Surrogate-model predictions

Calculations on substitutional Be on the Al site next to Ca occupying one Al site in alpha-Al2O3 (R-3c) with ML-predicted HSE06 yield a binding energy with the Fermi level at the conduction band's bottom of -0.29 eV.
Calculations on the first-neighbour pair formed by Ga substituting for C and a single C vacancy in 4H-SiC with estimated HSE06 yield a binding energy associated with Ga_C(-1) + v_C(-1) → Ga_C–v_C(-2) of 1.13 eV.
With estimated HSE06, we obtain for magnesium at a silicon site next to an iron atom at an interstitial site in quartz (SiO2) (P3221) a binding energy at E_F = mid-gap of 3.06 eV.
With ML-estimated HSE06, we obtain for Sc on the Hf site paired with a Ta atom occupying a Hf site in monoclinic HfO2 a binding energy associated with Sc_Hf(-1) + Ta_Hf(-1) → Sc_Hf–Ta_Hf(-2) of -0.15 eV.